Approximate values from a learned model for possibly hypothetical materials (not simulated directly).

Within ML-r²SCAN+rVV10, amorphous Si53P31Ca16 oxide (remark: a learned potential made the glass) is found to have an E of 56 GPa.

the Al0.9B0.1O1.5/GaN interface was studied in ML-r²SCAN with hybrid band edges (remark: a learned potential made the glass; this method failed a lab check), where its conduction band offset (Al0.9B0.1O1.5 minus GaN) equals 2.8 eV.

Within ML-r²SCAN+rVV10, a WScAs3(1 3 1) slab (C2/m, monoclinic) is found to have a surface energy per unit area of 1.0 J/m².

Within ML-r2SCAN meta-GGA, ZrO2 covered by Al3La (remark: a learned potential made the glass; this method failed a lab check) is found to have an effective work function of 3.6 eV.

the rhombohedral Ga2O3(01-12)/CuBr(100) interface was studied in ML-r²SCAN+rVV10 with HSE06 band edges, where its VBO (Ga2O3 − CuBr) equals -2.9 eV.

Within ML-RPBE, a Mg4RbAs2Sb(0 0 1) slab (P4/mmm, tetragonal) is found to have an E_ad of H using RPBE of 1.3 eV.

amorphous Si44H44N12 at 1.936 g/cm³ was studied in ML-r2SCAN meta-GGA (remark: a learned potential made the glass), where its static relative permittivity equals 8.

Within ML-DD-RSH-CAM, La substituting for Ca (La_Ca) in CaGe2O5 (C2/c, monoclinic) (remark: further charges may be stable) is found to have an ε(+1/0) − E_v of 6.1 eV.

GaPd7Ge2 (R3m, rhombohedral) was studied in ML-r2SCAN meta-GGA, where its shear modulus equals 40 GPa.

Within ML-r²SCAN, quasi-harmonic to first order, Sc5GeSb2 (Pnma, orthorhombic) is found to have a mean linear thermal expansion coefficient at 300 K from r2SCAN of 12 ppm/K.

Within ML-r2SCAN meta-GGA, Hf5Si3 on ZnTe(110) is found to have a specific interface energy γ_i of 0.9 J/m².

Cu3Cr4V8Nb3Se24 (P21/m, monoclinic) was studied in ML-r2SCAN meta-GGA, where its ΔE_f equals -0.9 eV per atom.

Within ML-r²SCAN+U and HSE06, SrLaMnWO6 (I-4) is found to have a static dielectric constant ε_0 of 28.

Within ML-r²SCAN+rVV10 with HSE06 band edges, In vacancy in NaBaInS3 (R-3c) (remark: further charges may be stable) is found to have an ε(0/-1) − E_v of 1.2 eV.

Within ML-r²SCAN with HSE06's shift, amorphous silicon titanium aluminum oxynitride (Ti/(Si+Ti+Al) = 0.24, Al/(Si+Ti+Al) = 0.14, N/(N+O) = 0.3) (remark: a learned potential made the glass; this method failed a lab check) is found to have a predicted Tauc bandgap E_g of 3.7 eV.

Within ML-HSE06 hybrid DFT, NbAgO3 (R-3c, rhombohedral) is found to have a predicted band gap E_g of 2.8 eV.

Within ML-r²SCAN with HSE06's shift, amorphous B0.42Si0.31P0.27O1.93 (remark: a learned potential made the glass; this method failed a lab check) is found to have a predicted Tauc bandgap E_g of 7.8 eV.

SrZrO3/LaAl0.25Sc0.75O3 on SrZrO3(001) was studied in an ML model of a dielectric-dependent hybrid + SOC (remark: this method failed a lab check), where its CBO (LaAl0.25Sc0.75O3 − SrZrO3) equals 0.8 eV.

GaZr2Y (P4/mmm, tetragonal) was studied in ML-r2SCAN meta-GGA, where its ΔE_f equals -0.3 eV per atom.

Within ML-r²SCAN+rVV10 with HSE06 band edges, a Sb(0001)/MgF2(110) Schottky contact (remark: this method failed a lab check) is found to have an electron Schottky barrier of 2.6 eV.

Within ML-r²SCAN+rVV10, the (0001) surface of Ag2Bi2Ga2S3Cl8 (P-62c) (from the bulk band edges) is found to have an ionization energy of 6.9 eV.

Within ML-r2SCAN meta-GGA, O solute in Ta at 800 K is found to have a grain-boundary segregation free energy ΔG_seg of -1.3 eV.

Within ML-r²SCAN+rVV10 with HSE06 band edges, the P(010)/cubic PbTiO3(110) interface is found to have a VBO (P − PbTiO3) of 1.9 eV.

Within ML-r2SCAN meta-GGA, a-SiO2/a-HfO2 (oxide layer: 75% Tb + 25% Zr) (remark: a learned potential made the glass; this method failed a lab check; the HfO2 is largely crystalline) is found to have a change in threshold voltage of -0.33 V.